These calculated values have been blurred a little, so none is exact

## monoclinic HfO2 in P21/c, F on O's site next to interstitial H
approximate HSE06 results
binding energy (energy cost of separating the pair) for neutral pair from neutral constituents: 3.55 eV